Q: What does ML-DFT-r2SCAN give for Na3Ni3Zn in Cmmm?
A: The mean interband ε″ (800–2500 nm) is 24.

Task: estimate the ML-DFT-r2SCAN result for orthorhombic MgPd7Au6 in #25.
Answer: mean interband ε″ (800–2500 nm) 31

Task: estimate the ML-DFT-r2SCAN result for monoclinic Ti2ZrC3 in #12.
Answer: mean interband ε″ (800–2500 nm) 28

Q: What does ML-DFT-r2SCAN give for tetragonal Zr20Mn2Ag4Bi6Rh3 in #123?
A: The mean interband ε″ (800–2500 nm) is 42.

Task: estimate the ML-DFT-r2SCAN result for tetragonal Ta3WMo2 in #123.
Answer: mean interband ε″ (800–2500 nm) 30

Q: What does ML-DFT-r2SCAN give for rhombohedral ZnCu2As in #166?
A: The mean interband ε″ (800–2500 nm) is 27.

Task: estimate the ML-DFT-r2SCAN result for hexagonal TbGd2In3Co3 in #189.
Answer: mean interband ε″ (800–2500 nm) 32

Task: estimate the ML-DFT-r2SCAN result for monoclinic Cs8SiPoIr6 in #12.
Answer: mean interband ε″ (800–2500 nm) 6

Q: What does ML-DFT-r2SCAN give for hexagonal Sc2Pt3Ge in #194?
A: The mean interband ε″ (800–2500 nm) is 36.

Q: What does ML-DFT-r2SCAN give for rhombohedral Mg3Co3Pd8Rh4 in #148?
A: The mean interband ε″ (800–2500 nm) is 55.

Q: What does ML-DFT-r2SCAN give for monoclinic Eu3In2Ga4 in #12?
A: The mean interband ε″ (800–2500 nm) is 25.

Q: What does ML-DFT-r2SCAN give for YNiIn4 in P-6m2?
A: The mean interband ε″ (800–2500 nm) is 42.

Task: estimate the ML-DFT-r2SCAN result for cubic Ca4RuCu in #216.
Answer: mean interband ε″ (800–2500 nm) 36

Q: What does ML-DFT-r2SCAN give for orthorhombic BaCaCrGe3 in #69?
A: The mean interband ε″ (800–2500 nm) is 15.

Q: What does ML-DFT-r2SCAN give for trigonal La3Zr4NiSn10Pd3 in #156?
A: The mean interband ε″ (800–2500 nm) is 32.

Q: What does ML-DFT-r2SCAN give for tetragonal Ba3Al2Si4Au2 in #111?
A: The mean interband ε″ (800–2500 nm) is 18.